Estimates for ideal, clean interfaces

RbAu(100) with a LaSF(001) overlayer / estimated r2SCAN+rVV10 / work of separation (WoS): 0.7 J/m²
LiO(10-10) with an AlN(10-10) overlayer / estimated r2SCAN+rVV10 / work of separation (WoS): 1.2 J/m²
TaRu(101) with a Cu3Ge(100) overlayer / estimated r2SCAN+rVV10 / work of separation (WoS): 3.7 J/m²
I4/mmm ZrH2(101) on P63/mmc Cr2AlC(10-10) / estimated r2SCAN+rVV10 / work of separation (WoS): 1.8 J/m²
MoO3(100) with a TiAl(101) overlayer / estimated r2SCAN+rVV10 (remark: this method failed a lab check: work of separation) / work of separation (WoS): 3.3 J/m²
BaNbO3(100) with a CuAl(10-1) overlayer / estimated r2SCAN+rVV10 / work of separation (WoS): 1.7 J/m²
InBr(110) with a WB(001) overlayer / estimated r2SCAN+rVV10 (remark: this method failed a lab check: work of separation) / work of separation (WoS): 0.9 J/m²
Zr(10-10) with a Nb2AlC(10-10) overlayer / estimated r2SCAN+rVV10 / work of separation (WoS): 3.1 J/m²
NiSi(001) with a PtTe2(0001) overlayer / estimated r2SCAN+rVV10 / work of separation (WoS): 1.1 J/m²
P63/mmc Co(0001) on Pm-3m TiIr3(110) / estimated r2SCAN+rVV10 / work of separation (WoS): 4.2 J/m²
TiW(110) [bcc (110)] with a Ti4O5(001) overlayer / estimated r2SCAN+rVV10 / work of separation (WoS): 3.2 J/m²
Ca3WO6(010) with a LaZn5(10-10) overlayer / estimated r2SCAN+rVV10 (remark: this method failed a lab check: work of separation) / work of separation (WoS): 1.8 J/m²